- a-Ti21.3Pb18.1O60.6: ML-r2SCAN with HSE06's shift (remark: a learned potential made the glass; this method failed a lab check) estimated optical band gap (Tauc) 3.5 eV